A neutral vacant Al site in orthorhombic Zn4Al5 in Cmmm, #65 (Al-rich) was studied in ML-DFT-r2SCAN, where its formation energy equals 0.23 eV.

Li4Pa2O7 in P-1 was studied in ML-HSE06, on the structure from r2SCAN, where its electronic permittivity in HSE06 equals 3.43.

orthorhombic Y3ScO6 in Cmc2_1, #36 was studied in ML-DFT-r2SCAN, where its electronic permittivity equals 4.03.

The (11-21) surface of BaAlO(BO3) in P-6 (from the bulk band edges) was studied in ML-DFT-HSE06, where its ionization potential equals 7.30 eV.

Within ML-DFT-r2SCAN, non-crystalline 32.6Y2O3·18.9Sc2O3·30.3TiO2·18.2SiO2 (remark: a learned potential made the glass) is found to have a formation energy of -3.46 eV/atom.

the Al0.5625Ga0.4375As0.0625P0.9375/In0.0625Al0.6875Ga0.25As heterojunction, strained to AlAs (001) was studied in ML-HSE06 + spin-orbit coupling (remark: this method failed a lab check), where its hole barrier from the first layer into the second equals -0.22 eV.

N at the Te position in hexagonal WTe2 in P6_3/mmc, #194 was studied in ML-r2SCAN+rVV10 with HSE06 band edges (remark: further charges may be stable), where its transition level above valence band (0/-1) equals 0.46 eV.

monoclinic Ba3CuO4 in C2/c, #15 was studied in ML-r2SCAN+U, where its hole mass equals 2.47 m_e.

non-crystalline Ga30Sn20Ge13Te37 was studied in ML-r2SCAN+rVV10 (remark: a learned potential made the glass), where its Young's modulus equals 40.7 GPa.

amorphous Sb21As13In43Se23 was studied in ML-r2SCAN with HSE06's shift (remark: a learned potential made the glass; this method failed a lab check), where its predicted Tauc gap equals 0.36 eV.

Within ML-DFT-r2SCAN, orthorhombic NbCoRhPt in Pmmm, #47 is found to have a formation energy of -0.48 eV/atom.

Within an ML model of a dielectric-dependent hybrid + spin-orbit coupling, the β-Ga2O3/β-(InxGa1−x)2O3 (x = 0.25) heterojunction, strained to β-Ga2O3 (001) (remark: this method failed a lab check) is found to have an electron barrier from the first layer into the second of -0.34 eV.

CsBaSi2NH6F22 in P1 was studied in ML-DFT-r2SCAN, where its bulk modulus equals 12.5 GPa.

tetragonal V7Mn17Zn4Al4 in I4mm, #107 was studied in ML-DFT-r2SCAN, where its predicted band gap equals 0.00 eV.

amorphous As91Sc9 oxide was studied in ML-DFT-r2SCAN (remark: a learned potential made the glass), where its formation energy equals -1.93 eV/atom.

Within ML-r2SCAN+rVV10, amorphous Ta44La40Ga16 oxide (remark: a learned potential made the glass) is found to have a density of 6.99 g/cm³.

Within ML-r2SCAN+rVV10 with HSE06 band edges, α-In2Se3 monolayer (tetrahedral In down) supported on Cd(0001) (remark: this method failed a lab check) is found to have an electron barrier of 0.08 eV.

amorphous P0.6Si0.4O2.3 on 4H-SiC was studied in ML-r2SCAN with hybrid band edges (remark: a learned potential made the glass; this method failed a lab check), where its electron barrier equals 4.33 eV.

Within ML-DFT-r2SCAN, EuTa2Ti9S9 in I4/mmm is found to have a bulk modulus of 104 GPa.

Within ML-r2SCAN with hybrid band edges, the GaN–amorphous MgTiO3 interface (remark: a learned potential made the glass; this method failed a lab check) is found to have an electron barrier of 0.96 eV.

Within ML-r2SCAN+rVV10, Pt(001) on LaGaO3(010) (orthorhombic perovskite structure) (remark: this method failed a lab check) is found to have a work of separation of 2.11 J/m².

the WSe2 monolayer–amorphous TixSi1−xO2 (x = 0.7) interface was studied in ML-r2SCAN with hybrid band edges (remark: a learned potential made the glass; this method failed a lab check), where its electron barrier equals 0.02 eV.

Within ML-r2SCAN+rVV10 with HSE06 band edges, the cubic BeSe(111)A/monoclinic BiVO4(11-1) heterointerface is found to have a valence offset (film less substrate) of 1.81 eV.

Within ML-DFT-r2SCAN, orthorhombic Rb6Cr3Cd3Pt3W4 in Cmcm, #63 is found to have a formation energy of 0.05 eV/atom.